These calculated values have been blurred a little, so none is exact

β-Ga2O3, nearest-neighbor pair of a Zn atom occupying a Ga site and Zn at a Ga site by approximate HSE06 => fixed-charge binding energy for Zn_Ga(0) + Zn_Ga(0) → Zn_Ga–Zn_Ga(0) 0.62 eV